Estimates for ideal, clean interfaces

NiMnSb (100) (F-43m) grown on NdCd (110) (Pm-3m) by ML-predicted r²SCAN+rVV10 → W_sep 2.59 J/m2
C2/m NbAs2(001) on P6422 TaSi2(0001) by ML-predicted r²SCAN+rVV10 → W_sep 3.43 J/m2